Approximate values: calculated results with some random noise added.

As for the Rh host with Sc solute at T = 450 K, the grain boundary segregation energy for the lowest-energy site with approximate r²SCAN comes out at about -0.8 eV.
The approximate r2SCAN (Ansatz, on a learned potential's structure, grain ang: 15, mesh ang: 32, relaxed ang: 10) result for the segregation energy per point defect of a Σ5(310) grain boundary in Mo with C in hole 1 and O in hole 2 and C for its tight atom is about -1.67 eV.
We report the approximate HSE06 migration energy in the (0 0 1) plane for interstitial Zr (Zrᵢ) diffusion in hexagonal BN (P6₃/mmc, 2+ charge state, unpaired electrons: 2) as 0.44 eV.
When a complex of an In monovacancy and an O monovacancy (V(In)–V(O)) in bixbyite In₂O₃ (Ia3̄) is treated with approximate r²SCAN, the minimum energy found with respect to the nearest pair for charge -1 and defect–defect distance 4.98 Å is 0.77 eV.
As for Fe in place of Al or Ga at the interface of AlN on GaN(0001) (2.85×10¹⁴ per cm²), the ΔE vs. main interface site (Ga site, GaN atomic layer 1) with approximate HSE06 comes out at 0.02 eV.
In this work, the VBM of the first layer relative to the second layer for the interface of CdS₁₋ₓTeₓ (x = 0.5) with GaSb, coherently strained to (110)-oriented AlSb at the approximate HSE06+SOC level is about -1.1 eV.
Entry for a complex of substitutional B on the Ga site and substitutional Be on the Ga site (B(Ga)–Be(Ga)) in ZB GaAs: approximate r²SCAN association energy (isolated defects minus complex) for B(Ga)[0] + Be(Ga)[-1] -> (B(Ga)–Be(Ga))[-1] = 0.35 eV.
